Estimated by a model fitted to DFT

The Be_B–Sr_B complex in h-boron nitride (P63/mmc) was studied in estimated HSE06, where its Eb (positive means attraction) for (Be_B-Sr_B)[+] formed from Be_B[0] + Sr_B[+] equals 1.88 eV.

Within ML-estimated HSE06, the Sb_Si–Na_i complex in Si (silicon) is found to have an Eb (positive means attraction) for neutral pair from neutral constituents of -0.05 eV.

Mn on Ga's site next to interstitial H in beta-Ga2O3 (C2/m) was studied in estimated HSE06, where its Eb (positive means attraction) for (Mn_Ga-H_i)[2+] formed from Mn_Ga[+] + H_i[+] equals -0.34 eV.

Within ML-predicted HSE06, the As_Hf–Te_O complex in monoclinic hafnium dioxide (P21/c) is found to have an Eb (positive means attraction) for (As_Hf-Te_O)[7+] formed from As_Hf[+] + Te_O[6+] of -0.19 eV.

The Mn_Al–Si_Al complex in AlN (aluminum nitride) was studied in ML-HSE06, where its Eb (positive means attraction) for Fermi energy at mid-gap equals 0.67 eV.

Ga on Zr's site next to Mo on Zr's site in monoclinic ZrO2 (P21/c) was studied in estimated HSE06, where its Eb (positive means attraction) for (Ga_Zr-Mo_Zr)[2-] formed from Ga_Zr[-] + Mo_Zr[-] equals -0.05 eV.

Within ML-HSE06, P on Si's site next to Se on O's site in HfSiO4 (I41/amd) is found to have an Eb (positive means attraction) for (P_Si-Se_O)[3+] formed from P_Si[+] + Se_O[2+] of -0.63 eV.

The Br_N–Zn_Ga complex in GaN (gallium(III) nitride) was studied in estimated HSE06, where its Eb (positive means attraction) for Fermi energy at the conduction band edge equals 0.99 eV.

The C_As–Li_Ga complex in GaAs (gallium(III) arsenide) was studied in ML-estimated HSE06, where its Eb (positive means attraction) for (C_As-Li_Ga)[3-] formed from C_As[-] + Li_Ga[2-] equals -0.72 eV.

Within estimated HSE06, the Ge_Al–Sn_Al complex in corundum (aluminium oxide) is found to have an Eb (positive means attraction) for (Ge_Al-Sn_Al)[0] formed from Ge_Al[-] + Sn_Al[+] of 0.77 eV.

Within ML-estimated HSE06, Sn on Si's site next to Zn on Si's site in α-quartz SiO2 (P3221) is found to have an Eb (positive means attraction) for (Sn_Si-Zn_Si)[+] formed from Sn_Si[0] + Zn_Si[+] of 0.35 eV.

Within ML-predicted HSE06, interstitial H next to interstitial Na in zinc-blende SiGe (F-43m) (an ordered alloy) is found to have an Eb (positive means attraction) for (H_i-Na_i)[0] formed from H_i[-] + Na_i[+] of 0.72 eV.

The C_Si–C_i complex in beta-silicon nitride was studied in ML-HSE06, where its Eb (positive means attraction) for (C_Si-C_i)[+] formed from C_Si[0] + C_i[+] equals 2.74 eV.

Within ML-estimated HSE06, the F_O–I_O complex in alpha-beryllia is found to have an Eb (positive means attraction) for Fermi energy at mid-gap of -0.25 eV.

Within ML-predicted HSE06, the F_i–N_i complex in cubic yttrium(III) oxide is found to have an Eb (positive means attraction) for (F_i-N_i)[-] formed from F_i[-] + N_i[0] of 0.32 eV.

The As_Si–Cl_Si complex in 4H-silicon carbide (P63mc) was studied in ML-estimated HSE06, where its Eb (positive means attraction) for (As_Si-Cl_Si)[0] formed from As_Si[+] + Cl_Si[-] equals 0.83 eV.

Within ML-predicted HSE06, the La_Ce–Sc_Ce complex in ceria (cerium(IV) oxide) (Fm-3m) is found to have an Eb (positive means attraction) for neutral pair from neutral constituents of 1.03 eV.

Within ML-HSE06, the S_O–Te_O complex in bixbyite indium sesquioxide is found to have an Eb (positive means attraction) for neutral pair from neutral constituents of 0.36 eV.

O on S's site next to Zn on Mo's site in 2H-MoS2 (P63/mmc) was studied in surrogate HSE06, where its Eb (positive means attraction) for neutral pair from neutral constituents equals 0.38 eV.

The C_Se–W_i complex in 2H-tungsten diselenide was studied in ML-estimated HSE06, where its Eb (positive means attraction) for neutral pair from neutral constituents equals 2.92 eV.

Within ML-estimated HSE06, S on O's site next to Sn on Ti's site in anatase TiO2 (I41/amd) is found to have an Eb (positive means attraction) for (S_O-Sn_Ti)[8+] formed from S_O[8+] + Sn_Ti[0] of -0.15 eV.

Within ML-HSE06, the C_O–V_O complex in ZnO (zinc(II) oxide) is found to have an Eb (positive means attraction) for (C_O-V_O)[+] formed from C_O[0] + V_O[+] of 1.01 eV.

Within ML-estimated HSE06, the Li_Zn–Zr_Zn complex in monoclinic InGaZnO4 (IGZO) (P2/m) (atomically ordered alloy) is found to have an Eb (positive means attraction) for Fermi energy at mid-gap of 0.9 eV.

The Mg_Hf–H_i complex in monoclinic HfZrO4 (HZO) (Pc) (atomically ordered alloy) was studied in surrogate HSE06, where its Eb (positive means attraction) for (Mg_Hf-H_i)[2+] formed from Mg_Hf[+] + H_i[+] equals 0.37 eV.